Surrogate-model predictions for possibly hypothetical materials (not first-principles results).

[ML-DFT (r2SCAN)] monoclinic Ti₆NbAl₃ (P2₁/m): intrinsic resistivity at 300 K = 149 μΩ·cm
[ML-DFT (r2SCAN)] orthorhombic CrAu₈In₂ (Immm): intrinsic resistivity at 300 K = 18.0 μΩ·cm
[ML-DFT (r2SCAN)] tetragonal NbMoMn (P4/nmm): intrinsic resistivity at 300 K = 26.9 μΩ·cm
[ML-DFT (r2SCAN)] cubic DyGa₆Se₆ (Fm-3m): intrinsic resistivity at 300 K = 81 μΩ·cm
[ML-DFT (r2SCAN)] orthorhombic CaGe (Cmcm): intrinsic resistivity at 300 K = 36.0 μΩ·cm
[ML-DFT-PBEsol] Ti2MnPt9 (P4/mmm): intrinsic resistivity at 300 K = 21.1 μΩ·cm
[ML-DFT (r2SCAN)] monoclinic Ca₃MgPt₄ (Pm): intrinsic resistivity at 300 K = 11.3 μΩ·cm
[ML-DFT (r2SCAN)] cubic Zn₃Ga (Pm-3m): intrinsic resistivity at 300 K = 6.5 μΩ·cm
[ML-DFT (r2SCAN)] monoclinic Mn₄CrSi₈Mo₇ (Cm): intrinsic resistivity at 300 K = 105 μΩ·cm
[ML-DFT (r2SCAN)] orthorhombic Gd₄HfO₃ (Cmmm): intrinsic resistivity at 300 K = 65 μΩ·cm
[ML-DFT (r2SCAN)] tetragonal Ti₃TeS (P4/mmm): intrinsic resistivity at 300 K = 62 μΩ·cm
[ML-DFT (r2SCAN)] rhombohedral silver antimony diselenide (R-3m): intrinsic resistivity at 300 K = 86 μΩ·cm
[ML-DFT-PBEsol] rhombohedral Y₅Fe₂B₆ (R-3m): intrinsic resistivity at 300 K = 72 μΩ·cm
[ML-DFT (r2SCAN)] rhombohedral calcium subnitride (R-3m): intrinsic resistivity at 300 K = 9.4 μΩ·cm
[ML-DFT (r2SCAN)] PdCa4 (I4/mmm): intrinsic resistivity at 300 K = 13.0 μΩ·cm
[ML-DFT (r2SCAN)] Cu55Au4Si7 (P-42m): intrinsic resistivity at 300 K = 10.5 μΩ·cm